hexagonal AlN(10-10) on top of tetragonal CuGaS2(101) was studied in ML-r2SCAN+rVV10 with HSE06 band edges, where its VBO (film relative to the substrate) equals -1.57 eV. Within ML-r2SCAN+rVV10 with HSE06 band edges, orthorhombic AlGaN2(010) [wurtzite (10-10)] on top of cubic GaSb(110) is found to have a VBO (film relative to the substrate) of -2.30 eV.